Rough figures, taken from calculations and perturbed at random

| Formula | Space group | System | Method | Remark | Result |
|---|---|---|---|---|---|
| corundum (Al2O3) | - | hafnium replacing an aluminum atom next to lanthanum at an aluminum site | approximate HSE06 | - | charge-conserving binding energy for Hf_Al(+1) + La_Al(+1) → Hf_Al–La_Al(+2) 0.05 eV |
| β-Si3N4 | - | O at a N site | approximate HSE06 | the host may rearrange around O_N(-1) | thermodynamic charge transition level (+1/-1) from the valence band 4.28 eV |
| beta-Ga2O3 | - | Ti on Ga's site next to a vacancy of O | approximate HSE06 | - | binding energy of the neutral pair -0.16 eV |
| monoclinic ZrO2 | - | first-neighbour pair formed by substitutional Si on the Zr site and the Sc-on-Zr substitution | approximate HSE06 | - | 0/-1 level relative to the VBM 1.17 eV |
| InGaZnO4 | P2/m | Hf at an In site next to a W atom occupying an In site, an ordered alloy | approximate HSE06 | - | defect-pair binding energy for Hf_In(+1) + W_In(+2) → Hf_In–W_In(+3) -0.65 eV |
| Si-I | - | missing Si atom | approximate HSE06 | - | +2/+1 thermodynamic level (from VBM) 0.09 eV |
| 4H-carborundum | - | vanadium-for-silicon substitution next to a silicon vacancy | approximate HSE06 | vanadium_Si–v_Si can rearrange into a lower defect; v_Si can rearrange into a lower defect | pair binding energy (vanadium_Si⁻ + V_Si⁻ → (vanadium_Si–V_Si)²⁻, isolated defects minus complex) 0.7 eV |
| HfO2 | P21/c | diffusing Ta interstitials [+2], monoclinic, unpaired electrons: 1 | approximate HSE06 | - | migration energy (along [1 0 1]) 2.88 eV |
| α-quartz SiO2 | - | nearest-neighbor pair of Ga in place of one Si atom and B at a Si site | approximate HSE06 | - | E_C − ε(-1/-2) 3.82 eV |
| GaAs | F-43m | 0 state of the C interstitial, zinc-blende, unpaired electrons: 2 | approximate HSE06 | The search reached its limit of time before it had tried every likely hop, so a lower path is likelier than usual; If the spin changes on the way, to 0 unpaired electrons, the barrier in r2SCAN could be as low as 0.86 eV; If the spin changes on the way, to 0 unpaired electrons, the barrier in HSE06 could be as low as 0.87 eV | kinetic barrier to long-range diffusion (in all three dimensions) 0.88 eV |
| HfZrO4 | Pc | Zr vacancy adjacent to a vacant O site, an ordered alloy | approximate HSE06 | the host may rearrange around v_O–v_Zr(0); v_Zr(0) can rearrange into a lower defect; the host may rearrange around v_Zr(0); v_Zr can rearrange into a lower defect | binding energy in the neutral charge state 6.42 eV |
| wurtzite ZnO | - | extra H atom between lattice sites with a vacancy on the Zn sublattice as its nearest neighbour | approximate HSE06 | - | 0/-1 level, VBM-referenced 1.01 eV |